Surrogate-model predictions

We ran ML-predicted r2SCAN+rVV10 on Al (111)/C (0001) (graphite type) (remark: this method failed its lab check) and found that its work of separation is 0.22 J/m².